{"compound": "NbZn3/InAlAs2(001) contact", "method": "ML-r2SCAN with HSE06 band edges", "remark": "this method failed a lab check", "n-SBH [eV]": 0.56}
{"compound": "P63/mmc Sc2O2S(0001) covered by P42/mnm RuO2(110)", "method": "ML-r2SCAN+rVV10 with HSE06 band edges", "remark": "this method failed a lab check", "n-SBH [eV]": 2.46}
{"compound": "AlPd2La", "space_group": "No. 62", "method": "ML-r²SCAN", "bulk modulus K [GPa]": 98}
{"compound": "RhZr", "space_group": "No. 63", "system": "(110) surface", "method": "ML-r2SCAN+rVV10", "work function [eV]": 3.82}
{"compound": "V5Si3B", "space_group": "P63/mcm", "system": "(10-10) surface", "method": "ML-r²SCAN", "surface energy [J m-2]": 2.50}
{"compound": "Si28.3La6.5Al1.5O54.2N9.6 glass", "method": "ML-r2SCAN+rVV10", "remark": "a learned potential made the glass", "E [GPa]": 86}
{"compound": "CsPuO2(CO3)", "space_group": "P63/mmc", "method": "ML-r2SCAN+rVV10 and HSE06", "low-frequency dielectric constant": 6.48}
{"compound": "In0.25Al0.75As0.5P0.5/AlP heterojunction on a (001) AlAs0.875Sb0.125 substrate", "method": "ML-HSE06 + spin-orbit coupling", "remark": "this method failed a lab check", "valence band lineup (In0.25Al0.75As0.5P0.5 measured from AlP) [eV]": 0.22}